- BiLa$_3$O$_6$ (No. 36), $\mathrm{Pd_{La}}$, in the growth that favours it most: ML-r2SCAN with HSE06 band edges (remark: further charges may be stable) defect formation energy with E$_F$ halfway between the VBM and CBM 1.27 eV
- (112) OsSnTi$_2$ surface (No. 123): ML-r²SCAN meta-GGA (r2SCAN) adsorption energy for *H -1.08 eV
- amorphous Al59Ga27La14 oxide: an ML model of a learned potential dens. 3.90 g/cm³
- TiNi$_3$ on a GaN(10$\bar{1}$0) substrate: ML-r²SCAN specific interface energy γ$_i$ 1.48 J/m²
- (10$\bar{2}$) Au$_3$GeP$_7$ surface (No. 11): ML-RPBE ΔE_CO* (RPBE) -0.37 eV
- Fm$\bar{3}$m Au(110) on a Pnma Pt$_2$Ge$_3$(100) substrate: ML-r2SCAN+rVV10 (remark: this method failed a lab check) ideal work of separation (W$_{sep}$) 2.49 J/m²
- NiSi$_2$ (No. 63), diffusion of interstitial Si, path: the easiest: ML-r2SCAN on a learned potential's paths activation barrier for hopping 0.52 eV
- GaHf3F15 (Pm-3m), at 300 K: ML-r²SCAN phonon thermal conductivity of the isotopically pure crystal 2.73 W/m·K